Machine-learning estimates for possibly hypothetical materials.

compound & space group & system & theory & remark & valence band maximum below the vacuum level [eV] \\
\hline
CeTaO4 (cerium orthotantalate) & C2/c & (110)-oriented surface, from the bulk band edges & ML-HSE & - & 3.87 \\
GaN (gallium mononitride) & P4/nmm & (001)-oriented surface, from the bulk band edges & ML-r²SCAN & - & 5.41 \\
Bi6MgO8(SO4)2 & C2 & (001) surface, from the bulk band edges & ML-HSE & - & 6.85 \\
Mg2GaTaN4(010) surface & Pmn2_1 & from the bulk band edges & ML-HSE & - & 5.65 \\
KMoO3(OH) & P21/c & (001) surface, from the bulk band edges & ML-r²SCAN & - & 7.55 \\
Cs2O (dicesium oxide) & Fm-3m & (100)-oriented surface, from the bulk band edges & ML-r2SCAN+rVV10 & - & 1.72 \\
NaTlCl2(0001) surface & R-3m & from the bulk band edges & ML-HSE & - & 5.65 \\
HfB2Ir4Sb4(101) surface & I-42m & from the bulk band edges & ML-HSE & - & 4.85 \\
Zr2ON2(100) surface & I4/mmm & from the bulk band edges & ML-HSE & - & 5.29 \\
TlBiTe2 (thallium bismuth ditelluride) & R-3m & (0001)-oriented surface, from the bulk band edges & ML-r2SCAN+rVV10 & - & 4.02 \\
YScAl2O6 & P-3m1 & (01-11) surface, from the bulk band edges & ML-HSE & - & 7.56 \\
Cr3O7 & C2/c & (100) surface, from the bulk band edges & ML-r2SCAN+U & - & 7.46 \\
Ba6Sc5Al2Bi3O24 & C2/m & (101) surface, from the bulk band edges & ML-HSE & - & 6.10 \\
SrBiS2F(001) surface & P4/nmm & from the bulk band edges & ML-HSE & - & 5.56 \\
CdC12Te2H10Br2(1-11) surface & P-1 & from the bulk band edges & ML-HSE & - & 6.06 \\
CuGePSe & Pca21 & (201) surface, from the bulk band edges & ML-r²SCAN & - & 4.96 \\
NbV7Zn7CdS28(011) surface & C2/c & from the bulk band edges & ML-r²SCAN & - & 6.35 \\
Sr2PrCu2NbO8(101) surface & I4/mcm & from the bulk band edges & ML-HSE & 4f levels left out & 5.46 \\
InCrO4F(001) surface & C2/m & from the bulk band edges & ML-HSE & - & 10.11 \\
Ba16Sn7GeS32(010) surface & P1 & from the bulk band edges & ML-HSE & - & 5.00 \\
Cs2Li3I5 & C2/m & (111) surface, from the bulk band edges & ML-HSE & - & 6.03 \\
AgCd2AlTe4(101) surface & I-42m & from the bulk band edges & ML-HSE & - & 5.70 \\
Sr2CeO4 (distrontium cerium oxide) & Pbam & (211)-oriented surface, from the bulk band edges & ML-HSE & - & 5.29 \\
Na16Hg3Te8(112) surface & I4/mmm & from the bulk band edges & ML-HSE & - & 3.79 \\
NaLiZnGeO4(010) surface & Pnma & from the bulk band edges & ML-HSE & - & 7.06 \\
Na2Li3Tl5Se6S4(110) surface & P-1 & from the bulk band edges & ML-HSE & - & 5.59 \\
Cs3K3Rh2O6(001) surface & P-1 & from the bulk band edges & ML-HSE & - & 2.40 \\
AgMg2AlSe4(021) surface & Pmn2_1 & from the bulk band edges & ML-HSE & - & 6.61 \\
BaSrLiAgSb2(013) surface & Pnma & from the bulk band edges & ML-r2SCAN+rVV10 & - & 3.30 \\
K3TiNiO6 & P63/mmc & (0001) surface, from the bulk band edges & ML-HSE & - & 4.55 \\
Na4OCl2(100) surface & I4/mmm & from the bulk band edges & ML-r²SCAN & - & 4.06 \\
ZnMnF6 & R-3 & (01-12) surface, from the bulk band edges & ML-HSE & - & 11.39 \\